Formula	Symmetry	System	Functional	Remark	Result
Ru on 4H-SiC(0001)	-	-	ML-r²SCAN	-	γ_int 1.29 J/m2
In0.4375Al0.5625As0.5P0.5/InP on InP(001)	-	-	ML-HSE06+SOC	this method failed a lab check	barrier height for holes going from the first layer to the second layer 0.05 eV
amorphous As16S60Te24	-	-	ML-r2SCAN+rVV10	a learned potential made the glass	density ρ 3.57 g/cm³
GeRe	P2₁3	-	ML-HSE06	-	predicted E_gap 0.00 eV
Cr2Mn3O12	P21/c	-	ML-r2SCAN+rVV10	-	enthalpy of formation -1.79 eV/atom
BIn₇Mo₈O₄₅Tl₁₄	P2₁/c	-	ML-r2SCAN+U	-	effective mass of holes 4.6 m₀
L12 CuAu₃(110)/cubic CdTe(110) junction	-	-	ML-r2SCAN+rVV10	this method failed a lab check	separation work 1.23 J/m2
B₂MgTe₄	P6₃mc	temperature: 300	ML-r2SCAN+rVV10	-	isotopically pure average lattice thermal conductivity at 300 K (r2SCAN, BTE) 6.1 W/mK
HfGa3 on Si(111), with segregated Hf	-	-	ML-r²SCAN	-	γ_int 0.63 J/m2
AlNbO₈PtTi	P4₂nm	-	ML-r²SCAN	-	effective mass of holes 2.37 m₀
γ-Li₃PO₄(110) on a cubic AlP(110) substrate	-	-	ML-r2SCAN+rVV10 with HSE06 band edges	-	barrier height for holes going from the film to the substrate -2.97 eV
Mo₆S₂₆VZn₃	P2₁/c	-	ML-r2SCAN+rVV10	without LO-TO splitting	highest phonon wavenumber at q = 0 (without LO–TO splitting) 562 cm^-1
O₃₃Sb₁₂W	C2	paired W-on-Sb and Sb-on-W antisites, charge: 0	ML-r²SCAN	-	site-exchange energy for two neighboring atoms 0.93 eV
hexagonal Mg(101̄1)/orthorhombic Ta₅B₆(010) junction	-	-	ML-r2SCAN+rVV10	this method failed a lab check	separation work 3.05 J/m2
Fm-3m ZrN(100) on Pnma SrHfO3(010)	-	-	ML-r2SCAN+rVV10 with HSE06 band edges	this method failed a lab check	electron Schottky barrier 0.94 eV
Hg₂Rb₂Se₄U	P2	-	ML-r2SCAN+rVV10	-	effective mass of holes 1.88 m₀